Please note that all values here are machine-learned estimates of the indicated method's results, not actual calculations or measurements. Some random noise has been added.

ML-r2SCAN+rVV10 | Mo(110) on HfO₂(111) (baddeleyite type) with hydrogen at 6.2 atoms per nm² between them (remark: this method failed a lab check: a work of adhesion's change between two substrates) | work of separation (relaxed, with the impurity staying on whichever surface gives the lower energy) | 1.16 J/m^2
The predicted binding energy (positive if they attract) (between neutral defects) for the Al_i-Ru_i associate in B4 zinc oxide, using ML-HSE06, is 1.3 eV.
For the C–Cl complex (C_{N}–Cl_{i}) in c-BN, we find the ML-HSE06 Eb for neutral defects (positive means attraction) to be about 2.1 eV.
This section concerns a single Zn2N2V defect in diamond-cubic germanium, whose vacancy-dopant cluster binding energy (amount by which the neutral cluster lies below all its isolated neutral parts) in ML-HSE06 is 5.0 eV.
System: Cu(111)/pseudobrookite-type Ta₃N₅(011) with 8.9 chlorine atoms per square nanometre between film and substrate (remark: not checked against measurements); functional: ML-r2SCAN; separation energy per unit area (after relaxation, impurity kept on the side that minimizes the energy): 0.1 J/m^2.
Going by ML-r2SCAN, the segregation energy (negative when the best interface site is more stable than a site inside the semiconductor) for substitutional arsenic at the interface of Si(001) with an overlayer of YPd₃ (relaxed from COD 1522384) (remark: an idealized interface) should be -1.0 eV.
The ML-r2SCAN data give the segregation energy (negative when the best interface site is more stable than a site inside the semiconductor) for Gd (hcp) on SiGe(001) with interstitial manganese at the interface (remark: an idealized interface) as -3.6 eV.
